Properties predicted by machine learning for known or invented materials:

[ML-r²SCAN] monoclinic As3BiS2Sc6 (C2/m): interband ε2 (1.25 eV) = 7.2
[ML-r²SCAN] PtSb6 (P4/mmm): interband ε2 (1.25 eV) = 54.7